Rough figures, taken from calculations and perturbed at random.

Turning to the 2D heterostructure HfSeS/Mo0.25W0.75Te2 (remark: unreliable, as it has next to no gap; this method failed a lab check: barrier for holes), the approximate r2SCAN+rVV10 with HSE06 band edges band offset VBM(Mo0.25W0.75Te2) − VBM(HfSeS) amounts to 1.42 eV.
The band offset VBM(MoO3) − VBM(PtS2) for the 2D heterostructure PtS2/MoO3 (remark: unreliable, as it has next to no gap; this method failed a lab check: barrier for holes), according to approximate r2SCAN+rVV10 with HSE06 band edges, is -2.25 eV.
The table lists the approximate r2SCAN+rVV10 with HSE06 band edges band offset VBM(InSe) − VBM(PtSe2) for PtSe2 on InSe (remark: this method failed a lab check: barrier for holes) as -0.47 eV.
The approximate r2SCAN+rVV10 with HSE06 band edges number for the band offset VBM(MoSe2) − VBM(In2Se3-tet) of the 2D heterostructure In2Se3-tet/MoSe2 (remark: this method failed a lab check: barrier for holes) is about -0.1 eV.
Our approximate r2SCAN+rVV10 with HSE06 band edges estimate of the band offset VBM(PtSeS) − VBM(WTeS) for the 2D heterostructure WTeS/PtSeS (remark: this method failed a lab check: barrier for holes) is about -0.92 eV.
For the 2D heterostructure MoSe2/BiTeCl (remark: this method failed a lab check: barrier for holes), the band offset VBM(BiTeCl) − VBM(MoSe2) expected from approximate r2SCAN+rVV10 with HSE06 band edges is about -1.33 eV.
Turning to MoSi2N4 on Mo0.75W0.25Te2 (remark: this method failed a lab check: barrier for holes), the approximate r2SCAN+rVV10 with HSE06 band edges band offset VBM(Mo0.75W0.25Te2) − VBM(MoSi2N4) amounts to about 1.15 eV.
